Surrogate-model predictions for real and hypothetical materials (not simulated directly).

Task: estimate the ML-r2SCAN+rVV10 with HSE06 band edges result for a tetragonal AgLaOS(001)/orthorhombic RuGa₂(001) junction.
Answer: valence offset (film less substrate) -1.26 eV

Task: estimate the ML-r2SCAN+rVV10 with HSE06 band edges result for a tetragonal NdOCl(001)/tetragonal SnO₂(100) junction (remark: 4f levels left out).
Answer: valence offset (film less substrate) 0.88 eV